Machine-learning estimates for materials that may not exist (not calculations)

Rb6GaSi3PdAu9 (Amm2) | ML-HSE06 | estimated VBM–CBM gap: 0.76 eV
In4KAs3Te2 (P-4m2) | ML-G0W0 with spin-orbit coupling | estimated VBM–CBM gap: 0.74 eV
Ga3HgSi2As3Se (R3m) | ML-HSE06 | estimated VBM–CBM gap: 1.20 eV
TcRb3O3 (Cmcm) | ML-GW (G0W0 from r2SCAN) | estimated VBM–CBM gap: 3.57 eV